The point defect Bi_Se in Al2 Cu2 S1 Se3 in C2 was studied in ML-DD-RSH-CAM (remark: further charges may be stable), where its trap level Et − Ev (0/-) equals 1.74 eV.
Within ML-r2SCAN with HSE06 band edges, the point defect C_P in P4 Si3 in P-43m (remark: further charges may be stable) is found to have a trap level Et − Ev (0/-) of 0.36 eV.